Machine-learning estimates, not calculations

Crystal & Theory & Remark & Result \\
\hline
I4/mcm Mo5Si3(110) on Fm-3m Mg2Sn(110) & ML-r2SCAN+rVV10 & this method failed a lab check: work of separation & work per unit area to separate the interface into two free surfaces 2.1 J/m² \\
Pnna SnWO$_4$(010) with a P6$_3$/mmc V$_2$AlC(0001) overlayer & ML-r2SCAN+rVV10 & this method failed a lab check: work of separation & work per unit area to separate the interface into two free surfaces 1.3 J/m² \\
RuAl(110) on Ta2O5(100) (B-type pentoxide structure) & ML-r2SCAN+rVV10 & this method failed a lab check: a work of adhesion's change between two substrates & reversible work per unit area to separate the interface into two free surfaces 1.5 J/m² \\
P6$_3$/mcm Y$_5$Si$_3$(0001) with a P6$_3$/mmc Ti$_2$InN(0001) overlayer & ML-r2SCAN+rVV10 & - & work per unit area to separate the interface into two free surfaces 3.1 J/m² \\
P6$_3$/mmc AlTi$_4$N$_3$(0001) with a P6/mmm TaB$_2$(10$\bar{1}$1) overlayer & ML-r2SCAN+rVV10 & - & work per unit area to separate the interface into two free surfaces 4.9 J/m² \\
Fm-3m Cu(100) on Pm-3m TmAu(100) & ML-r2SCAN+rVV10 & - & work per unit area to separate the interface into two free surfaces 3.1 J/m² \\
P2/c ScNbO$_4$(010) with an I4$_1$/amd Zr$_9$S$_2$(001) overlayer & ML-r2SCAN+rVV10 & this method failed a lab check: work of separation & work per unit area to separate the interface into two free surfaces 2.3 J/m² \\
Fm$\bar{3}$m BaSe(100) with a Fm$\bar{3}$m LaMg$_3$(100) overlayer & ML-r2SCAN+rVV10 & this method failed a lab check: work of separation & work per unit area to separate the interface into two free surfaces 0.6 J/m² \\
I4/mmm Gd2BiO2(001) on P6/mmm AlB2(10-12) & ML-r2SCAN+rVV10 & - & work per unit area to separate the interface into two free surfaces 2.8 J/m² \\
I$\bar{4}$2d CuInSe$_2$(101) with a Pm$\bar{3}$m PdCu$_3$(110) overlayer & ML-r2SCAN+rVV10 & this method failed a lab check: work of separation & work per unit area to separate the interface into two free surfaces 1.7 J/m² \\
AgMg(110) on B-ended MoB2(0001) (rhombohedral MoB2 structure) & ML-r2SCAN+rVV10 & this method has passed no lab check, and failed one on pairs that react & reversible work per unit area to separate the interface into two free surfaces 2.5 J/m² \\
Zn(0001) on PtSi(011) (MnP structure) & ML-r2SCAN+rVV10 & this method has passed no lab check, and failed one on pairs that react & reversible work per unit area to separate the interface into two free surfaces 1.7 J/m² \\
C2/m CuAl(10-1) on Pnma BaCl2(001) & ML-r2SCAN+rVV10 & this method failed a lab check: work of separation & work per unit area to separate the interface into two free surfaces 0.6 J/m² \\
I4$_1$/amd TbPO$_4$(110) with an Im$\bar{3}$m Ta(110) overlayer & ML-r2SCAN+rVV10 & this method failed a lab check: work of separation & work per unit area to separate the interface into two free surfaces 1.7 J/m² \\
P4/nmm TmOI(001) with a R$\bar{3}$m RbSmSe$_2$(0001) overlayer & ML-r2SCAN+rVV10 & - & work per unit area to separate the interface into two free surfaces 0.3 J/m² \\
P42/mnm SnO2(100) on C2/m As2Te3(001) & ML-r2SCAN+rVV10 & - & work per unit area to separate the interface into two free surfaces 0.4 J/m² \\
F$\bar{4}$3m SiC(110) with a Fm$\bar{3}$m PbSe(111) overlayer & ML-r2SCAN+rVV10 & - & work per unit area to separate the interface into two free surfaces 1.1 J/m² \\
Pt3Sn(111) on Ta-ended TaN(0001) (ε-TaN structure) & ML-r2SCAN+rVV10 & this method has passed no lab check, and failed one on pairs that react & reversible work per unit area to separate the interface into two free surfaces 5.4 J/m² \\
P4/mbm RbAlF$_4$(100) with a P6/mmm VB$_2$(10$\bar{1}$2) overlayer & ML-r2SCAN+rVV10 & this method failed a lab check: work of separation & work per unit area to separate the interface into two free surfaces 1.1 J/m² \\
P$\bar{6}$2m Pd$_2$Ge(11$\bar{2}$1) with a Pnma Ni$_2$Si(001) overlayer & ML-r2SCAN+rVV10 & - & work per unit area to separate the interface into two free surfaces 3 J/m² \\
P6422 TaSi2(0001) on Cmcm BaZnOS(011) & ML-r2SCAN+rVV10 & this method failed a lab check: work of separation & work per unit area to separate the interface into two free surfaces 1.3 J/m² \\
Pm-3m Ca3PN(110) on Fm-3m Rb2PtCl6(110) & ML-r2SCAN+rVV10 & - & work per unit area to separate the interface into two free surfaces 1.1 J/m² \\
P$\bar{3}$m1 CaCd$_2$As$_2$(0001) with a Fm$\bar{3}$m Cu(111) overlayer & ML-r2SCAN+rVV10 & this method failed a lab check: work of separation & work per unit area to separate the interface into two free surfaces 1.4 J/m² \\
Fm$\bar{3}$m YH$_2$(110) with a Fm$\bar{3}$m Th(100) overlayer & ML-r2SCAN+rVV10 & - & work per unit area to separate the interface into two free surfaces 1.9 J/m² \\